A fitted model's guesses (not first-principles results).

ML-r2SCAN meta-GGA predicts that the (10-17) surface of Mg3TaO2N2 (R-3m) has a work function of 2.9 eV.
ML-r2SCAN meta-GGA predicts that the (130) surface of ThCr2N2 (Cmcm) has a work function of 3.0 eV.
ML-DFT (PBEsol) gives the (001) surface of ScCoAl4 (Pmma) a work function of 3.8 eV.
ML-r2SCAN meta-GGA gives a (1 1 0)-oriented InGaCo2 surface (P4/mmm) a work function of 4.6 eV.
ML-r2SCAN meta-GGA gives a (1 1 0)-oriented Ti2InTe4 surface (Fd-3m) a work function of 4.6 eV.
ML-r2SCAN+rVV10 gives a (0 0 1)-oriented titanium monosilicide surface (Pnma) a work function of 4.0 eV.
ML-r2SCAN meta-GGA gives a (1 -1 1)-oriented WCu6Ga2Zn3 surface (P1) a work function of 4.7 eV.
ML-r2SCAN meta-GGA gives the (13-41) surface of Ti6SnN (R-3m) a work function of 3.8 eV.